A fitted model's guesses for materials that may not exist (not first-principles results)

crystal & symmetry & system & functional & result \\
\hline
monoclinic AlAs2Ga & No. 15 & (11-1)-oriented surface, from the bulk band edges & ML-hybrid DFT (HSE06) & IP 5.3 eV \\
orthorhombic O5Rb2Ti2 & No. 64 & (131)-oriented surface & ML-DFT (r2SCAN) & surface energy per unit area 0.5 J/m2 \\